Ag4Se5Sn (P1), tin self-interstitial (Sn_i) / ML-HSE (remark: further charges may be stable) / ε(+/0) − E_v: 0.75 eV
S6TiZr2 (C2/m), scandium-for-titanium substitution (ScTi) / ML-HSE (remark: further charges may be stable) / ε(+/0) − E_v: 0.05 eV